Machine-learning estimates, not calculations

[surrogate HSE06] 4H-SiC [P63mc], Te_C-O_i pair: neutral complex dissociation energy = 2.1 eV
[estimated HSE06] monoclinic HfO2, extra, interstitial H atom paired with a Li interstitial: binding energy in the neutral charge state = 3.36 eV